{"compound": "C₁₀MgSi₁₀", "space_group": "R3m", "method": "ML-DFT-r2SCAN", "B0 [GPa]": 212}
{"compound": "Ge₃K₄Mn₂O₁₀", "space_group": "C2/c", "method": "ML-r²SCAN+U", "B0 [GPa]": 56}
{"compound": "Ca₂N₅Sc₂Y", "space_group": "I4/mmm", "method": "ML-DFT-r2SCAN", "B0 [GPa]": 133}
{"compound": "MgPbS₂", "space_group": "P4/mnc", "method": "ML-DFT-r2SCAN", "B0 [GPa]": 59}
{"compound": "Hf₂MgPd₄", "space_group": "C2/m", "method": "ML-DFT-r2SCAN", "B0 [GPa]": 144}
{"compound": "Al₃Mn", "space_group": "Pmmn", "method": "ML-DFT-r2SCAN", "B0 [GPa]": 95}
{"compound": "Al₅NiRu₄", "space_group": "Pm3̄m", "method": "ML-DFT-r2SCAN", "B0 [GPa]": 213}
{"compound": "O₇P₂Ti", "space_group": "P2₁/c", "method": "ML-DFT-r2SCAN", "B0 [GPa]": 58}
{"compound": "Al₅Nb₄Pd", "space_group": "P4/mmm", "method": "ML-DFT-r2SCAN", "B0 [GPa]": 148}
{"compound": "CrFe₃Hf₅PtRh₄", "space_group": "R3̄m", "method": "ML-DFT-r2SCAN", "B0 [GPa]": 181}
{"compound": "TiNb5GeSb", "space_group": "Pmm2", "method": "ML-DFT-r2SCAN", "B0 [GPa]": 174}
{"compound": "Ag18Sb5RuSe18", "space_group": "P1", "method": "ML-r²SCAN+rVV10", "B0 [GPa]": 41}